1. monolayer Bi2Te3 on TaC(100): ML-r2SCAN+rVV10 work of separation without relaxation 0.7 J/m^2
2. non-crystalline Y₁₂.₆Al₁₁.₈Si₉.₅B₄.₂O₆₁.₉: ML-r2SCAN+rVV10 (remark: a learned potential made the glass) Young's modulus 99 GPa
3. AlTaO4 (C2/c), interstitial Al, in the growth that favours it most: ML-r2SCAN with HSE06 band edges (remark: further charges may be stable) midgap formation energy -0.8 eV
4. Pt₃In₂Ge (#63): ML-DFT (r2SCAN) bulk elastic modulus 140 GPa